Estimated by a model fitted to DFT

hafnon (HfSiO4), V_Hf-Na_i pair; estimated HSE06; binding energy (positive if they attract) (v_Hf(0) + Na_i(+1) → v_Hf–Na_i(+1)): 2.2 eV
wurtzite AlN, substitutional gallium on the nitrogen sublattice beside carbon replacing a nitrogen atom; ML-HSE06; binding energy (positive if they attract) (between neutral defects): 2.11 eV
cubic Sc2O3 (Ia-3), nearest-neighbor pair of Sc at an O site and In replacing a Sc atom; ML-predicted HSE06 (remark: shallow levels aren't counted); ε(-2/-3) referenced to the valence band edge: 5.51 eV
HfO2 (Pca21), Mg on Hf's site next to interstitial Fe; ML-HSE06; binding energy of the neutral pair: 5.58 eV
rutile GeO2, 1NN complex of the B-on-Ge substitution with one I atom in place of a host O atom; ML-HSE06 (remark: shallow levels aren't counted); ε(+4/+2) above the valence band maximum: 0.31 eV
zinc-blende GaAs, Ca on Ga's site next to Sn on Ga's site; ML-estimated HSE06; pair binding energy (Ca_Ga(-1) + Sn_Ga(+1) → Ca_Ga–Sn_Ga(0)): 0.26 eV
ZrSiO4 (I41/amd), -2 state of C on the O site paired with a O vacancy, zircon-type; ML-estimated HSE06; long-range migration barrier: 4 eV
SiC (F-43m), vacancy-assisted S on C sites (with V_C) in charge state +2, 3C; surrogate r2SCAN; migration barrier: 5.15 eV